# Surrogate-model predictions for possibly hypothetical materials

ML-HSEsol gives Al2 Li4 O25 Sn5 Ta4 in P1, #1 a static dielectric constant ε0 of 20.5.
ML-r2SCAN and r2SCAN+rVV10 predicts that Ag4 Ga3 S4 Sc1 Se4 in Cc, #9 has a static dielectric constant ε0 of 9.6.
ML-r²SCAN predicts that In2 O13 P4 in C2/c, #15 has a static dielectric constant ε0 of 6.29.
ML-r2SCAN0 gives La1 Nb1 O8 Th2 in I-42m, #121 a static dielectric constant ε0 of 20.5.
ML-r²SCAN predicts that Ba7 Nd6 O18 Ti1 in R-3, #148 has a static dielectric constant ε0 of 31.9.
ML-r2SCAN+U, with HSE06's ε∞ gives Ag1 Fe3 Li3 Na2 O16 P4 in I2_13, #199 a static dielectric constant ε0 of 10.4.
ML-r²SCAN gives Al1 Bi7 Ge6 O24 in R3, #146 a static dielectric constant ε0 of 21.6.
ML-r2SCANh predicts that LaAlFeCuO4 in Cc has a static dielectric constant ε0 of 14.6.
ML-r2SCAN+U and HSE06 predicts that Ni3Se4O10Cl2 in C2/m has a static dielectric constant ε0 of 7.8.
ML-r2SCAN and HSE06 gives F6 Na3 Pd1 in P2_1/c, #14 a static dielectric constant ε0 of 6.36.
ML-r2SCAN+U and HSE06 predicts that Ga2LaMoO6 in C2/c has a static dielectric constant ε0 of 12.7.
ML-r2SCAN and HSE06 predicts that Ag5 Al2 F12 in P-1, #2 has a static dielectric constant ε0 of 8.4.
ML-r²SCAN gives Hf5 La2 Na2 O15 in R-3c, #167 a static dielectric constant ε0 of 33.2.
ML-r²SCAN gives Ba10 O24 P6 Se1 in P-3, #147 a static dielectric constant ε0 of 12.7.
ML-r2SCAN+U and HSE06 predicts that AgCrO2 in R-3m has a static dielectric constant ε0 of 9.1.
ML-r²SCAN predicts that Ca2 Ho1 Nb1 O6 in P2_1/c, #14 has a static dielectric constant ε0 of 36.8.
ML-r²SCAN predicts that Ba1 In2 O10 Ti3 in P2_1/m, #11 has a static dielectric constant ε0 of 31.0.
ML-r2SCANh gives CuSi3O7 in R3 a static dielectric constant ε0 of 4.28.
ML-r²SCAN predicts that Sc2TiO4(CN2) in P21/c has a static dielectric constant ε0 of 22.2.
ML-r²SCAN predicts that O3 S1 in P2_1/c, #14 has a static dielectric constant ε0 of 4.71.
ML-r2SCAN+rVV10 and HSE06 predicts that K4 S13 Se2 Sn3 Tc3 in Pm, #6 has a static dielectric constant ε0 of 9.2.
ML-r2SCAN+rVV10 predicts that As1 In3 Mg1 Se4 in C222_1, #20 has a static dielectric constant ε0 of 9.9.
ML-r2SCAN+U and HSE06 gives F2 Na5 P1 S4 in Amm2, #38 a static dielectric constant ε0 of 7.5.
ML-r2SCAN+U and HSE06 predicts that Nd1 Ni1 O2 in C2/m, #12 has a static dielectric constant ε0 of 14.6.
ML-r2SCAN and HSE06 predicts that K2 O19 Si8 Zn2 in C2, #5 has a static dielectric constant ε0 of 5.71.
ML-r²SCAN predicts that SrDy2CSeF3 in Cm has a static dielectric constant ε0 of 13.2.
ML-r2SCAN and r2SCAN+rVV10 gives C3H5F6FeN4O3P in P-1, #2 a static dielectric constant ε0 of 4.30.
ML-r²SCAN gives Cs1 Hg1 Na2 Te4 Y1 in R-3m, #166 a static dielectric constant ε0 of 12.5.
ML-r2SCAN and r2SCAN+rVV10 predicts that Be1 Cd1 Te2 in P-4m2, #115 has a static dielectric constant ε0 of 9.8.
ML-r2SCAN+U and HSE06 gives Ag1 K1 Mo3 O10 in P31m, #157 a static dielectric constant ε0 of 14.8.
ML-r2SCANh predicts that As1 K1 Li1 Na1 in P-3m1, #164 has a static dielectric constant ε0 of 10.5.
ML-r²SCAN predicts that LaGaAlN3 in Cc has a static dielectric constant ε0 of 17.3.